formula; symmetry; method; remark; result
(0001)-oriented trigonal Li4Ag4In surface; P-3m1; ML-DFT-r2SCAN; -; surface energy γ 0.69 J m-2
(111)-oriented tetragonal Hf2TiRh5B2 surface; P4/mbm; ML-DFT-r2SCAN; -; WF 4.04 eV
HfPdSn (100) (F-43m) on Pd4Se (100) (P-421c); -; ML-r2SCAN+rVV10; this method failed a lab check; work of separation 3.65 J m-2
NbH2/4H-SiC (000-1) Schottky junction; -; ML-DFT-r2SCAN; -; specific interface energy γi 1.22 J m-2